These calculated values have been blurred a little, so none is exact.

Approximate PBE0 puts the transition level above valence band (0/-1) for a tantalum dopant on a hafnium site paired with a lanthanum dopant on a hafnium site (Ta_{Hf}–La_{Hf}) in ordered Hf0.5Zr0.5O2 (No. 7, an ordered alloy) at about 5.1 eV.
The table lists the approximate r²SCAN transition level above valence band (0/-2) for a phosphorus dopant on a silicon site paired with an aluminum dopant on a silicon site (P_{Si}–Al_{Si}) in disilicon dinitride oxide (Si2N2O) (No. 36) as about 4.6 eV.
The approximate PBE0 functional places the transition level above valence band (+1/0) for C on N's site in Si2N2O (Cmc21) at about 0.6 eV.
Q: What is the approximate HSE06 transition level above valence band (+1/0) for Hf on Al's site next to N on O's site in theta-Al2O3 (C2/m)? A: about 1.5 eV.
Here the transition level above valence band (-1/-3) for an oxygen monovacancy paired with a phosphorus dopant on a silicon site (V_{O}–P_{Si}) in zirconium silicate (ZrSiO4) (No. 141) is given by approximate r²SCAN as 4.4 eV.
In the approximate PBE0 description of Mg on Hf's site next to interstitial Li in monoclinic HfO2 (P21/c) (remark: at or just beyond a band edge in HSE06), the transition level above valence band (-1/-2) is 6.07 eV.
Note that the approximate PBE0 transition level above valence band (-2/-4) for a phosphorus dopant on a silicon site paired with a boron dopant on a silicon site (P_{Si}–B_{Si}) in β-silicon nitride (remark: some electrons of B_Si–P_Si(-4) may be the host's own; B_Si–P_Si(-4) may not be converged) is about 6.28 eV.
Applied to Ca on Al's site next to a vacancy of Al in wurtzite AlN (P63mc) (remark: Ca_Al–v_Al(+1) can rearrange into a lower defect; the host may rearrange around Ca_Al–v_Al(+1); the host may rearrange around Ca_Al–v_Al(0); Ca_Al–v_Al can rearrange into a lower defect), approximate r²SCAN gives the transition level above valence band (+1/0) as 0.92 eV.
Going by approximate HSE06, the transition level above valence band (+2/0) for the hydrogen interstitial paired with the hydrogen interstitial (H_{i}–H_{i}) in θ-alumina should be about 3.32 eV.
For a lanthanum dopant on a hafnium site paired with a carbon dopant on an oxygen site (La_{Hf}–C_{O}) in monoclinic hafnium oxide (No. 14), the transition level above valence band (0/-1) expected from approximate HSE06 is about 3.06 eV.
For a system consisting of a vacancy of Ge next to interstitial H in zinc-blende SiGe (F-43m, an ordered alloy) (remark: v_Ge–H_i(+1) can rearrange into a lower defect; v_Ge–H_i(0) can rearrange into a lower defect; at or just beyond a band edge in HSE06), the approximate r²SCAN transition level above valence band (+1/0) is about -0.26 eV.
Applied to the nitrogen interstitial (N_{i}) in monoclinic hafnium oxide (remark: N_i(-3) can rearrange into a lower defect; the host may rearrange around N_i(-3); N_i can rearrange into a lower defect), approximate PBE0 gives the transition level above valence band (-1/-3) as about 3.6 eV.
In the approximate PBE0 description of a tantalum dopant on a hafnium site paired with a nitrogen dopant on an oxygen site (Ta_{Hf}–N_{O}) in hafnium oxide (HfO2) (No. 29) (remark: some electrons of N_O–Ta_Hf(-6) may be the host's own; N_O–Ta_Hf(-6) may not be converged; some electrons of N_O–Ta_Hf(-8) may be the host's own; N_O–Ta_Hf(-8) may not be converged), the transition level above valence band (-6/-8) is 6.15 eV.
The approximate PBE0 result for the transition level above valence band (-1/-2) of an aluminum monovacancy paired with a silicon dopant on an aluminum site (V_{Al}–Si_{Al}) in θ-alumina (remark: the host may rearrange around Si_Al–v_Al(-1)) is 2.6 eV.
Density functional theory with approximate HSE06 puts the transition level above valence band (0/-1) for a scandium dopant on a zirconium site paired with a germanium dopant on a zirconium site (Sc_{Zr}–Ge_{Zr}) in monoclinic zirconia at 0.89 eV.
The transition level above valence band (0/-1) that approximate r²SCAN assigns to an oxygen interstitial paired with an oxygen interstitial (O_{i}–O_{i}) in α-quartz silica is 2.92 eV.
